Rough figures, taken from calculations and perturbed at random.

For the segregation energy ΔE_seg vs. bulk for the Ga-doped a-Co0.50Si0.50/Si contact (sample 2, dopant on Si site 1 in plane 4, with 4 Si neighbors), the approximate r²SCAN (Ansatz, unrelaxed) value is about -0.09 eV.
For Si-site In at the junction of amorphous Ti0.62(Si,Ge)0.38 with Si0.5Ge0.5 (sample no. 1, layer 3, site no. 1, local environment: 2 Ge, 2 Si), the approximate HSE06 (VASP, unrelaxed) segregation energy ΔE_seg vs. bulk is -0.20 eV.
Next is an oxygen–zirconium divacancy (V_{O}–V_{Zr}) in hafnium zirconate (Pc, monoclinic, an ordered alloy) (remark: the host may rearrange around v_O–v_Zr(+2); a lower state of v_O–v_Zr(+2) may be missing; the host may rearrange around v_O–v_Zr(+1)), where approximate HSE06 puts the charge-state transition level (+1/+2) under the CBM at 4.41 eV.
For Zn0.375Cd0.625S/Zn0.8125Cd0.1875S0.875Se0.125 on ZnS0.75Te0.25(001), approximate HSE06 + SOC gives the valence-band offset (Zn0.375Cd0.625S minus Zn0.8125Cd0.1875S0.875Se0.125) as -0.17 eV.
The entry for an In/ZnO(0001) Schottky contact (remark: this method failed its lab check) records the approximate r²SCAN with HSE06 band edges electron injection barrier as about 0.01 eV.
The approximate r2SCAN prediction for the three-dimensional diffusion barrier (upper limit) of potassium interstitial migration in zircon-type ZrSiO4 (1+ charge state) is 2.18 eV.
Density functional theory with approximate HSE06 puts the charge-state transition level (+3/+4) referenced to the VBM for carbon substituting for oxygen complexed with germanium substituting for aluminum (C_{O}–Ge_{Al}) in alpha-aluminum(III) oxide (R-3c, rhombohedral) (remark: C_O–Ge_Al(+4) may not be converged; C_O–Ge_Al(+3) has rearranged away from the named sites; the host may rearrange around C_O–Ge_Al(+4)) at 0.86 eV.
With the approximate r2SCAN functional, the Ea for diffusion for platinum-vacancy-assisted migration of platinum-site niobium in platinum (remark: The lowest form has the vacancy as far from the guest as the definition allows, so they may repel, and be kept together only by the definition) works out to 2.7 eV.
For the solute-vacancy binding energy (positive when binding is favorable) for niobium-vacancy-assisted migration of niobium-site tungsten in columbium, the approximate r2SCAN value is about 0.02 eV.
At the approximate r2SCAN level, the unrelaxed W_sep for crystalline Sc on amorphous Al2O3 (remark: a learned potential made the glass) is 4.7 J m⁻².
